Estimates, from a fitted model

Columns: ML-estimated band gap [electron volts]; ML-estimated thermal conductivity λ [W/m·K]; ML-estimated formation energy [eV/atom]; ML-estimated CTE [10⁻⁶/K]
In$_{6}$SbAs$_{5}$ | 0.23 7.7 -0.26 4.7
K6ZnSe4 | 2.8 1.25 -1.3 28.5
Zr$_{0.66}$Ta$_{1.34}$N$_{3.03}$O$_{0.12}$ | 1.7 5.3 -1.4 7.0
Sr4DyB3O10 | 5.9 1.50 -3.3 9.7
K$_{2}$Nb$_{0.05}$V$_{0.95}$AgS$_{4}$ | 1.9 0.93 -1.0 26.2
CuIn$_{0.65}$Al$_{0.35}$Se$_{2}$ | 1.4 2.40 -0.61 8.8
Cu$_{5}$Si$_{2}$N$_{6}$ | 1.9 8.0 -0.08 9.1
LaTa$_{2}$AgO$_{7}$ | 3.5 1.40 -2.9 7.6
Al$_{0.95}$Ga$_{0.05}$As$_{0.83}$Sb$_{0.17}$ | 1.8 13.8 -0.52 4.4
cubic Cu$_{3}$NbS$_{2.89}$Se$_{1.11}$ (P$\bar{4}$3m) | 2.4 3.09 -0.68 11.4
Na4Mg(GeS3)2 | 3.1 1.07 -1.2 20.3
Li$_{0.85}$Na$_{0.15}$Ta$_{3}$Bi$_{4}$O$_{12}$ | 3.6 1.28 -2.2 8.6
CrGd$_{2}$Br$_{2}$O$_{11}$ | 3.0 1.60 -1.6 17.9
orthorhombic Fe$_{0.3}$Mn$_{1.7}$O$_{3}$ (Pbca) | 1.6 3.91 -2.0 9.4
K2MnH9 | 3.5 2.27 -0.12 30.3
Ca$_{3}$Se$_{3}$ClO$_{7.25}$S$_{0.75}$ | 4.3 1.73 -2.0 17.6
Ba$_{2}$As$_{0.79}$Bi$_{1.21}$S$_{5}$ | 1.6 0.55 -1.3 16.0
cubic Pr$_{2}$Tc$_{2}$O$_{7}$ (Fd$\bar{3}$m) | 1.2 3.34 -2.7 8.4
C$_{9}$H$_{6}$S$_{2}$Si$_{2}$ | 3.3 4.57 0.00 25.6
Cu$_{0.95}$Ag$_{0.05}$Br$_{2}$ | 1.4 1.60 -0.46 26.8
Mg7V6I2O27 | 3.1 2.41 -2.4 10.2
HgIn$_{2}$Se$_{2.07}$Te$_{1.93}$ | 1.1 0.86 -0.44 8.8
Ba$_{2}$PtN$_{2}$ | 0.65 2.25 -0.71 15.7
K$_{4}$Li$_{9}$Sb$_{4}$Se$_{12}$ | 2.1 0.80 -1.0 26.1